Surrogate-model predictions for materials that may not exist.

With ML-r²SCAN+rVV10, we obtain for amorphous Si<sub>0.73</sub>Zr<sub>0.27</sub>O<sub>0.8</sub>N<sub>0.8</sub> (remark: a learned potential made the glass) an elastic modulus (E) of 145 GPa.
With ML-HSE06 hybrid DFT, we obtain for amorphous Ge<sub>24</sub>Sb<sub>10</sub>Se<sub>30</sub>S<sub>36</sub> (remark: a learned potential made the glass) a predicted E<sub>g</sub> excluding tail states of 2.59 eV.
Calculations on a substitutional In impurity at the Mg site (In<sub>Mg</sub>) in ordered Mg<sub>0.25</sub>Hg<sub>0.75</sub>S (P-43m, cubic) (at the allowed chemical potentials that minimize its formation energy) with ML-r²SCAN+rVV10 with HSE06 band edges (remark: further charges may be stable) yield a formation energy (E<sub>F</sub> = E<sub>g</sub>/2) of -0.63 eV.
With ML-r²SCAN with HSE06's shift, we obtain for amorphous Si<sub>33</sub>As<sub>7</sub>Se<sub>60</sub> (remark: a learned potential made the glass; this method failed a lab check) a predicted Tauc band gap of 2.40 eV.